Machine-learning estimates, not calculations

orthorhombic MgB7(001) deposited on half-Heusler LiZnP(110) was studied in surrogate r²SCAN+rVV10, where its work of separation equals 1.5 J/m^2.
tetragonal CoSn2(100) deposited on L12 NbIr3(110) was studied in surrogate r²SCAN+rVV10, where its work of separation equals 3.55 J/m^2.
the Nb(110)–SrO(001) interface was studied in surrogate r²SCAN+rVV10 (remark: this method failed a lab check: a work of adhesion's change between two substrates), where its work of separation equals 1.29 J/m^2.
tetragonal Hf3Ge(110) deposited on cubic Cu3Au(110) was studied in surrogate r²SCAN+rVV10, where its work of separation equals 4.08 J/m^2.
Within surrogate r²SCAN+rVV10, P6/mmm SrPd5(10-10) on I-42m V3S(101) is found to have a work of separation of 3.83 J/m^2.
Within surrogate r²SCAN+rVV10, β-Mo2N(100) deposited on fcc Ni(100) is found to have a work of separation of 3.87 J/m^2.
hexagonal NbSe2(0001) deposited on trigonal Ti6O(0001) was studied in surrogate r²SCAN+rVV10, where its work of separation equals 3.09 J/m^2.
I4/mmm In(110) on P3121 BaZnO2(01-12) was studied in surrogate r²SCAN+rVV10 (remark: this method failed a lab check: work of separation), where its work of separation equals 0.89 J/m^2.